According to ML-r²SCAN with HSE06 band edges, Si_Bi in Cd-Bi compound CdBi2 (P43212, No. 96) (at the allowed chemical potentials that minimize its formation energy) (remark: further charges may be stable) has a formation energy with Fermi level in mid gap of 1.1 eV.
At the ML-r²SCAN with HSE06 band edges level, Na_K in KLaNaO5Pa (P4/nmm, No. 129) (at the allowed chemical potentials that minimize its formation energy) (remark: further charges may be stable) shows a formation energy with Fermi level in mid gap of 0.3 eV.